crystal	symmetry	system	theory	remark	result
monoclinic K₅NbO₆	C2/m	-	ML-DFT-r2SCAN	without LO-TO splitting	highest phonon wavenumber at q = 0 (without LO–TO splitting) 783 cm^-1
Sr2CaCu2ZnO6	P4/mmm	-	ML-DFT-r2SCAN	without LO-TO splitting	highest phonon wavenumber at q = 0 (without LO–TO splitting) 691 cm^-1
amorphous La₀.₉₅Ti₀.₀₅Ox	-	-	ML-r2SCAN with HSE06's shift	a learned potential made the glass; this method failed a lab check	predicted Tauc gap 4.76 eV
YB₂ deposited on InGaP₂(110)	-	-	ML-DFT-r2SCAN	-	specific interface energy γ_i 0.23 J/m^2
film of cubic GaN(110) on trigonal V₆C₅(0001), fit 2	-	-	ML-r2SCAN+rVV10	this method failed a lab check	work of separation W_sep 3.29 J/m^2
orthorhombic RbHfF₅	Cmce	Al replacing Hf (Al_Hf)	ML-DFT-HSE06	further charges may be stable	(0/−) thermodynamic transition level above the valence band edge 1.83 eV
orthorhombic La₃BiS₆	Pmn2₁	at a temperature of 300 K	ML-DFT-r2SCAN	-	isotopically pure lattice thermal conductivity 1.32 W/m·K
monoclinic ScHTeO₃	P2₁/c	-	ML-DFT-r2SCAN	-	static dielectric constant 10.9
orthorhombic Ca₂Na₃F₇	Cmc2₁	-	ML-DFT-HSE06	-	predicted energy band gap 8.55 eV
amorphous Zr0.8Al0.2O1.63N0.18 on GaN	-	-	ML-r2SCAN with hybrid band edges	a learned potential made the glass; this method failed a lab check	conduction band offset (Zr₀.₈Al₀.₂O₁.₆₃N₀.₁₈ relative to GaN) 1.25 eV
hexagonal MoCu₃	P6₃/mmc	single Mo ↔ Cu site swap, charge: 0	ML-DFT-r2SCAN	-	formation energy of a pair of neighbouring anti-site defects 1.40 eV
monoclinic Sn₂GeBr₆	C2/c	-	ML-r2SCAN+rVV10	-	hole effective mass 1.56 m₀